formula; space group; case; method; remark; (0/1-) charge transition level above the VBM [eV]
Cu2VSiS4; Pmn21; Cu vacancy; ML-r²SCAN with HSE06 band edges; further charges may be stable; 0.19
W11MoO36; P1; Nb on Mo's site; ML-r²SCAN with HSE06 band edges; further charges may be stable; 0.92
Ca2SiS4; Pnma; O on Si's site; ML-r²SCAN with HSE06 band edges; further charges may be stable; 2.22
Nb3SBr7; P3m1; O on Br's site; ML-HSE06 hybrid DFT; further charges may be stable; 1.22